Formula  Symmetry  Method  Result
SmCrGeO5  Pbam  ML-r2SCAN+U  bulk modulus B 188 GPa
a-Si0.5La0.44Ta0.06O1.81  -  an ML model of a learned potential  ρ 4.62 g/cm^3